Estimated by a model fitted to DFT

Crystal; Functional; Remark; Result
Fd-3m YIr2(110) on P4mm PbTiO3(100); ML-predicted r2SCAN+rVV10; this method failed a lab check: work of separation; work of interfacial separation 2.18 J m⁻²
cubic Au (100) on top of tetragonal InGaSb2 (001) [zincblende (100)]; ML-predicted r2SCAN+rVV10; this method failed a lab check: work of separation; work of interfacial separation 1.45 J m⁻²
tetragonal Cu2CdSiTe4 (001) on top of tetragonal Ag2ZnSnS4 (001); ML-predicted r2SCAN+rVV10; -; work of interfacial separation 0.51 J m⁻²
Im-3m Li(111) on Pbcn MgNb2O6(100); ML-predicted r2SCAN+rVV10; this method failed a lab check: work of separation; work of interfacial separation 2.1 J m⁻²
monoclinic NbSb2 (20-1) on top of hexagonal V2AlC (0001); ML-predicted r2SCAN+rVV10; -; work of interfacial separation 3.41 J m⁻²
tetragonal HfH2 (101) on top of tetragonal SrO2 (001); ML-predicted r2SCAN+rVV10; this method failed a lab check: work of separation; work of interfacial separation 0.67 J m⁻²
P4/mmm NbRu(111) on P2/c GdTaO4(001); ML-predicted r2SCAN+rVV10; this method failed a lab check: work of separation; work of interfacial separation 2.27 J m⁻²
rhombohedral ScCl3 (0001) on top of rhombohedral Y6WO12 (11-20); ML-predicted r2SCAN+rVV10; -; work of interfacial separation 0.35 J m⁻²
cubic PtAl (110) on top of cubic Na2Te (110); ML-predicted r2SCAN+rVV10; this method failed a lab check: work of separation; work of interfacial separation 1.13 J m⁻²
P-3m1 Ge2Sb2Te5(0001) on P-31m InSiTe3(0001); ML-predicted r2SCAN+rVV10; -; work of interfacial separation 0.33 J m⁻²
Cmcm TaB(010) on Cmme Pb2OClF(111); ML-predicted r2SCAN+rVV10; this method failed a lab check: work of separation; work of interfacial separation 2.31 J m⁻²
cubic CuBr (110) on top of cubic NaBr (100); ML-predicted r2SCAN+rVV10; -; work of interfacial separation 0.16 J m⁻²
tetragonal BaTiO3 (110) on top of orthorhombic LaFeO3 (100); ML-predicted r2SCAN+rVV10; -; work of interfacial separation 3.03 J m⁻²
cubic VIr3 (100) on top of rhombohedral CuRhO2 (01-12); ML-predicted r2SCAN+rVV10; this method failed a lab check: work of separation; work of interfacial separation 3.77 J m⁻²
orthorhombic Sr2Si (100) on top of rhombohedral Ga2O3 (01-12); ML-predicted r2SCAN+rVV10; -; work of interfacial separation 1.82 J m⁻²
Pt3Sn (111) deposited on HfSi2 (111); ML-predicted r2SCAN+rVV10; this method has passed no lab check, and failed one on pairs that react; work of separation (WoS) 3.23 J m⁻²
I4/mcm Mo2B(001) on Pm-3m Cu3Au(100); ML-predicted r2SCAN+rVV10; -; work of interfacial separation 4.51 J m⁻²
P63/mmc WB2(0001) on Fm-3m ZrB12(110); ML-predicted r2SCAN+rVV10; -; work of interfacial separation 5.18 J m⁻²
hexagonal Ti3Se4 (10-10) on top of tetragonal TaTe4 (100); ML-predicted r2SCAN+rVV10; -; work of interfacial separation 0.94 J m⁻²
tetragonal BaO2 (001) on top of orthorhombic ZnAs (001); ML-predicted r2SCAN+rVV10; -; work of interfacial separation 0.44 J m⁻²
cubic ScSe (100) on top of hexagonal Ta3AlC2 (0001); ML-predicted r2SCAN+rVV10; -; work of interfacial separation 2.12 J m⁻²
I-4 ZnAl2Se4(100) on Pa-3 FeS2(100); ML-predicted r2SCAN+rVV10; -; work of interfacial separation 0.5 J m⁻²
monoclinic NbAs2 (20-1) on top of rhombohedral Ni3C (10-14); ML-predicted r2SCAN+rVV10; -; work of interfacial separation 3.33 J m⁻²
Fm-3m LaMg3(110) on I4/mcm Fe2B(001); ML-predicted r2SCAN+rVV10; -; work of interfacial separation 2.69 J m⁻²